Machine-learning estimates, not calculations

Ni(001) on top of Ti-ended Ti₅Si₃(101̄1) (Mn5Si3 type); ML-estimated r2SCAN+rVV10 (remark: this method has passed no lab check, and failed one on pairs that react); interfacial cleavage energy: 4.48 J m⁻²
Fm-3m Ir(111) on C2/m Pt3Si(10-1); ML-estimated r2SCAN+rVV10; work of separation (WoS): 3.74 J m⁻²